## Fr$_{2}$YCl$_{6}$ [P1]
ML-r2SCAN+rVV10 results
hole mass: 6.4 m_e